Estimates, from a fitted model

Typical value at room temperature, ML-estimated low-frequency dielectric constant of OP<sub>2</sub>Si<sub>2</sub>: 10
Hi all, just a reminder that the ML-estimated electrical resistivity of CeSrMg is 19.7 μΩ cm.
The ML-estimated Debye temperature of YSi<sub>6</sub>Fe<sub>6</sub> (Cmcm, #63) is generally given as 693 K.
The ML-estimated band gap of PbKSbS<sub>5</sub> is 1.70 eV.
Sr2CoMoS6 -> ML-estimated formation enthalpy: -1.4 eV per atom
entry: Ag<sub>2</sub>Sb<sub>4</sub>S<sub>7</sub> | ML-estimated work function Φ | 5.16 eV
ML-estimated volume per atom V₀ of Cu<sub>2</sub>Tl<sub>2</sub>GeS<sub>4</sub> (Ibam, #72) at 300 K: 22 Å³
Caption: HfInTe unit cell. ML-estimated total thermal conductivity: 18.3 W/(m K).
Exercise 4. Use the fact that the ML-estimated bulk modulus B of Ca10(PS4)6(SH)2 is 38.9 GPa.
As a reference point, Al<sub>0.83</sub>Y<sub>0.17</sub>N [P6<sub>3</sub>mc, #186] has an ML-estimated band gap E_g of 4.82 eV.
A: GaLa<sub>4</sub>SbS<sub>9</sub> has an ML-estimated band gap of 1.77 electron volts.
The ML-estimated low-frequency dielectric constant shown by TiEuPO<sub>6</sub> is 23.2.
Take the ML-estimated elastic stiffness constant C11 of Ti<sub>2</sub>Ce<sub>2</sub>Tb<sub>2</sub>Te<sub>4</sub>O<sub>19</sub> to be 239 GPa.
Ag<sub>13</sub>Ge<sub>3</sub>MoS<sub>16</sub>    ML-estimated coefficient of thermal expansion    11 ppm/K
It is known that NiNa<sub>2</sub>Ge<sub>3</sub>S<sub>8</sub> has an ML-estimated band gap E_g of 2.11 eV.
The tabulated ML-estimated room-temperature thermal conductivity of Pb<sub>6</sub>LaIS<sub>7</sub> (C2/m, #12) is 0.55 W/m·K.